Predictions of a model fitted to DFT (not calculations):

With ML-r²SCAN, we obtain for Cr3Si on N-terminated diamond(111) a specific interfacial energy of 4.24 J m-2. With ML-r²SCAN+rVV10, we obtain for rhombohedral RbLaO2 (10-14) with an orthorhombic Ir2Si (010) overlayer (remark: this method failed a lab check) an ideal work of separation of 1.35 J m-2.